All results below come from a machine-learned surrogate that estimates what the named method would give; none is a calculation or measurement. Some random noise has been added.

The segregation energy (energy change on moving the dopant from inside the semiconductor to its most stable interface site) that ML-predicted r2SCAN assigns to substitutional B placed at the amorphous Si0.9Ge0.1O2-on-Si(001) interface (remark: an idealized interface; a learned potential made the glass) is -0.6 eV.
If ML-predicted r2SCAN is used for P on the Ge sublattice at the junction of Ni3Ge and Ge(001) (remark: an idealized interface), the resulting segregation energy (energy change on moving the dopant from inside the semiconductor to its most stable interface site) is -1.42 eV.
Here the bulk-to-interface segregation energy for interstitial Cu at the plane of contact between ZrGe2 and Si(001) (remark: an idealized interface) is given by ML-predicted r2SCAN as -1.2 eV.
Entry for an interface between amorphous SiO2 and Si(001) containing an extra S atom between lattice sites (remark: an idealized interface; a learned potential made the glass): ML-predicted r2SCAN segregation energy (minimum dopant energy over interface sites minus its energy within the semiconductor) = about -2.6 eV.
Density functional theory with ML-predicted r2SCAN puts the interfacial dopant segregation energy for interstitial Ru at the plane of contact between Ir2Si and SiGe(001) (remark: an idealized interface) at -2.16 eV.
Turning to substitutional Ge on the Si site at the Si(110) face beneath a layer of La2Ni3 (relaxed from COD 1540869) (remark: an idealized interface), the ML-predicted r2SCAN segregation energy (dopant energy at the best interface site minus that inside the semiconductor) amounts to -0.2 eV.
With ML-predicted r2SCAN, the segregation energy (energy change on moving the dopant from inside the semiconductor to its most stable interface site) for the Al_Si substitutional defect at the boundary between Si(001) and a film of amorphous HfSiO4 (remark: an idealized interface; a learned potential made the glass) is -0.91 eV.
Checked the ML-predicted r2SCAN dopant segregation energy for an interstitial Zr atom in the interfacial region of HfRh3/Si(111) (remark: an idealized interface) and got -3.3 eV.
ML-predicted r2SCAN predicts the interface segregation energy (referenced to the dopant inside the semiconductor, negative if the best interface site attracts it) for interstitial Au placed at the Nb3Rh-on-Si(110) interface (remark: an idealized interface) to be -2.44 eV.
The entry for the Zn-on-Si substitution located at the SiGe(001)/ZrSi2 boundary (remark: an idealized interface) records the ML-predicted r2SCAN best-site segregation energy as -1.1 eV.
The ML-predicted r2SCAN number for the segregation energy (energy change on moving the dopant from inside the semiconductor to its most stable interface site) of a single Cu interstitial in the interfacial region of Ag3Sn/Si(001) (remark: an idealized interface) is -1.4 eV.
With exchange and correlation described by ML-predicted r2SCAN, the segregation energy for Mg at a site normally held by Ge at the boundary between Ge(001) and a film of NiSi (remark: an idealized interface) is about -2.1 eV.
ML-predicted r2SCAN puts the bulk-to-interface transfer energy (dopant energy at the best interface site minus that in the semiconductor) for the amorphous Si0.7Ge0.3O2/Si(001) interface with substitutional Ga (remark: an idealized interface; a learned potential made the glass) at about -0.6 eV.
The predicted dopant segregation energy for the Fe interstitial at the junction of W and Si(001) (remark: an idealized interface), using ML-predicted r2SCAN, is -3.4 eV.
With ML-predicted r2SCAN, the solute segregation energy (energy with the dopant at its preferred interface site less that with it in the semiconductor) for interstitial Sc at the interface that SiGe3(001) forms with amorphous ZrO1.71N0.19 (remark: an idealized interface; a learned potential made the glass) is -4.33 eV.
For an interface between amorphous SnO2 and Si(001) containing interstitial Hf (remark: an idealized interface; a learned potential made the glass), the bulk-to-interface transfer energy (dopant energy at the best interface site minus that in the semiconductor) at the ML-predicted r2SCAN level of theory is -6.33 eV.
In the ML-predicted r2SCAN description of the Ni interstitial at the ErS (relaxed from COD 1527342)/Si(111) interface (remark: an idealized interface), the segregation energy per dopant atom is about -0.87 eV.
Entry for interstitial W where Sr5Ge3 (relaxed from COD 8101451) meets SiGe(001) (remark: an idealized interface): ML-predicted r2SCAN dopant segregation energy (positive if the dopant prefers the semiconductor interior to every interface site) = about -1.4 eV.
